Estimates, from a fitted model

Columns: ML-estimated maximum zone-centre phonon frequency [cm-1]; ML-estimated thermal conductivity [W/mK]; ML-estimated Debye θ [K]; ML-estimated bulk modulus [GPa]; ML-estimated atomic volume [Å³]
AgZnP [#216]: 263 1.82 275 83 17.32
AlBrO [Pmmn]: 816 6.0 340 41.8 17.83
Sr2Fe0.47Te0.9306Ni0.5Mo0.0094O6: 760 2.66 416 143 12.47
LiKC2Pt [P-3m1]: 1933 3.98 265 47.2 19.16
AgS<sub>2</sub>I [#14]: 419 0.62 142 21.1 27.0
Ba<sub>11</sub>C<sub>2</sub>N<sub>10</sub> [#136]: 1526 1.37 192 43.2 23.0
Rb<sub>2</sub>NaBiCl<sub>6</sub> [#225]: 263 0.52 180 19.8 30.6
Er<sub>0.67</sub>Lu<sub>0.33</sub>VO<sub>4</sub>: 903 6.3 412 139 13.09
Ca3Gd2NiC2O11: 1414 1.97 461 114 11.80
TaGeAs: 283 9.5 390 164 16.73
TlCr6FeCu3O15: 681 4.67 497 175 10.26
Sr<sub>3</sub>Tm<sub>2</sub>C<sub>3</sub>N<sub>8</sub>: 2041 3.05 332 84 15.17
Mg<sub>2</sub>As<sub>1.4</sub>P<sub>0.6</sub>O<sub>7</sub> [#12]: 1146 3.77 567 110 11.44
MnCoO<sub>2</sub>: 498 6.5 468 158 10.57
MgZn<sub>7</sub>Se<sub>8</sub>: 298 4.80 269 62 23.1
FeGa<sub>3</sub>B<sub>4</sub>O<sub>12</sub>: 1336 6.6 655 180 9.16